According to ML-r²SCAN+rVV10, bilayer VHS3 (remark: this method failed a lab check) has an interlayer separation energy of 0.31 J m⁻². According to ML-r²SCAN+rVV10, AgNH$_3$Br in bilayer form (remark: this method failed a lab check) has an interlayer separation energy of 0.33 J m⁻². According to ML-r²SCAN+rVV10, PbLa$_2$S$_4$ in bilayer form (remark: this method failed a lab check) has an interlayer separation energy of 0.36 J m⁻². According to ML-r²SCAN+rVV10, SnTe$_2$I$_2$ in bilayer form (remark: this method failed a lab check) has an interlayer separation energy of 0.24 J m⁻². According to ML-r²SCAN+rVV10, bilayer TeSeO3 (remark: this method failed a lab check) has an interlayer separation energy of 0.41 J m⁻². According to ML-r²SCAN+rVV10, bilayer VCl2 (remark: this method failed a lab check) has an interlayer separation energy of 0.20 J m⁻². At the ML-r²SCAN+rVV10 level, bilayer PbAs2Se4 (remark: this method failed a lab check) shows an interlayer separation energy of 0.32 J m⁻². At the ML-r²SCAN+rVV10 level, LuS$_3$ in bilayer form (remark: this method failed a lab check) shows an interlayer separation energy of 0.35 J m⁻².